triclinic HfBiAsO₅ (space group P1̄) by ML-r2SCAN+rVV10 => hole density-of-states effective mass 3.36 m₀
monoclinic Bi₄Ga₄CdAl₂Rb₄O₁₈ (space group P2₁) by ML-DFT-r2SCAN => hole density-of-states effective mass 9.9 m₀
rhombohedral Mo₂Ba₃O₆N₂ (space group R3̄m) by ML-DFT-r2SCAN => hole density-of-states effective mass 12.7 m₀
orthorhombic CoCsBP₃O₁₁ (space group Pnma) by ML-r2SCAN+U => hole density-of-states effective mass 10.5 m₀
hexagonal Ru₂Na₃Cl₉ (space group P6₃/mmc) by ML-r2SCAN+rVV10 => hole density-of-states effective mass 7.7 m₀
monoclinic La₂Sr₃Cs₃Te₃I₉ (space group P2₁) by ML-r2SCAN+rVV10 => hole density-of-states effective mass 3.27 m₀
tetragonal FrBiS₂O₈ (space group P4mm) by ML-DFT-r2SCAN => hole density-of-states effective mass 8.7 m₀
monoclinic manganese metavanadate (space group C2/c) by ML-r2SCAN+U => hole density-of-states effective mass 5.4 m₀